Machine-learning estimates, not calculations

When a Mg (0001)/HfGeO4 (112) stack is calculated with ML-r²SCAN+rVV10 (remark: this method failed a lab check: a work of adhesion's change between two substrates), the separation work is 2.08 J m⁻². We ran ML-r²SCAN+rVV10 on I4/m Nb5Te4(110) on Im-3m K(100) and found that its ideal work of separation (W_sep) is 0.54 J m⁻². We ran ML-r²SCAN+rVV10 on a tetragonal VNi3 (001)/tetragonal Sr2ZnN2 (001) stack (remark: this method failed a lab check: work of separation) and found that its ideal work of separation (W_sep) is 1.59 J m⁻². We ran ML-r²SCAN+rVV10 on a tetragonal Sn (100)/trigonal Ni2In3 (0001) stack and found that its ideal work of separation (W_sep) is 1.46 J m⁻². When an Ag (111)/TiSi-terminated Ti5Si3 (0001) stack is calculated with ML-r²SCAN+rVV10 (remark: this method has passed no lab check, and failed one on pairs that react), the separation work is 2.29 J m⁻². When a cubic FeNi3 (100)/monoclinic TiS3 (001) stack is calculated with ML-r²SCAN+rVV10 (remark: this method failed a lab check: work of separation), the ideal work of separation (W_sep) is 2.47 J m⁻². When a rhombohedral RbLuSe2 (10-14)/cubic ZrO2 (111) stack is calculated with ML-r²SCAN+rVV10, the ideal work of separation (W_sep) is 0.71 J m⁻². We ran ML-r²SCAN+rVV10 on an orthorhombic Ag2GeO3 (011)/tetragonal ZnF2 (100) stack and found that its ideal work of separation (W_sep) is 0.91 J m⁻². We ran ML-r²SCAN+rVV10 on Fm-3m ThP(100) on P63/mmc Ti2InN(10-10) and found that its ideal work of separation (W_sep) is 1.29 J m⁻². We ran ML-r²SCAN+rVV10 on C2/m Al2O3(100) on F-43m AlAs(110) and found that its ideal work of separation (W_sep) is 0.58 J m⁻². When a CsCl-type HoMg (100)/α-Co2Si (001) stack is calculated with ML-r²SCAN+rVV10, the ideal work of separation (W_sep) is 3.65 J m⁻². When CuAu(101) on GaPO4(01−12) (berlinite structure) is calculated with ML-r²SCAN+rVV10 (remark: this method failed a lab check: a work of adhesion's change between two substrates), the separation work is 0.84 J m⁻². We ran ML-r²SCAN+rVV10 on a V (110)/OsB2 (210) stack (remark: this method has passed no lab check, and failed one on pairs that react) and found that its separation work is 5.22 J m⁻². When a face-centered cubic Al (100)/tetragonal Mo2B (001) stack is calculated with ML-r²SCAN+rVV10, the ideal work of separation (W_sep) is 4.37 J m⁻². When P6/mmm SrPd5(10-10) on P63/mmc Ru(10-10) is calculated with ML-r²SCAN+rVV10, the ideal work of separation (W_sep) is 4.23 J m⁻². When a body-centered cubic W (110)/NaCl-type GdSb (100) stack is calculated with ML-r²SCAN+rVV10, the ideal work of separation (W_sep) is 2.95 J m⁻². When a cubic ZnGa2O4 (100)/tetragonal Cu2HgSiTe4 (001) stack is calculated with ML-r²SCAN+rVV10, the ideal work of separation (W_sep) is 0.98 J m⁻². When a cubic MgAg (100)/trigonal CaCd2Sb2 (0001) stack is calculated with ML-r²SCAN+rVV10 (remark: this method failed a lab check: work of separation), the ideal work of separation (W_sep) is 1.18 J m⁻². We ran ML-r²SCAN+rVV10 on a rhombohedral Sb (0001)/cubic PrB6 (111) stack and found that its ideal work of separation (W_sep) is 0.54 J m⁻². When a cubic Pd3Sn (110)/monoclinic XeF4 (10-2) stack is calculated with ML-r²SCAN+rVV10 (remark: this method failed a lab check: work of separation), the ideal work of separation (W_sep) is 3.68 J m⁻². When a tetragonal FePt (001)/cubic Ni3Ge (111) stack is calculated with ML-r²SCAN+rVV10, the ideal work of separation (W_sep) is 3.94 J m⁻². We ran ML-r²SCAN+rVV10 on Co(0001) on Pd2Si(0001) (Fe2P structure) (remark: this method has passed no lab check, and failed one on pairs that react) and found that its separation work is 3.33 J m⁻². When Im-3 IrAs3(110) on P212121 BaGeO3(001) is calculated with ML-r²SCAN+rVV10, the ideal work of separation (W_sep) is 0.72 J m⁻². We ran ML-r²SCAN+rVV10 on a tetragonal TaO2 (110)/monoclinic MoO2 (010) stack and found that its ideal work of separation (W_sep) is 1.5 J m⁻².